# Properties predicted by machine learning for possibly hypothetical materials

TbHP4S12 in P2_1/c | ML-r2SCAN shifted to the HSE06 gap | birefringence at long wavelengths: 0.118